# Predictions of a model fitted to DFT for materials that may not exist

K₃Na₃P₂S₄O₄ (space group P-3m1) | ML-r²SCAN shifted to the HSE06 gap | νd 30.5
LiNa(BF₄)₂ (space group P-3m1) | ML-r²SCAN shifted to the HSE06 gap | νd 130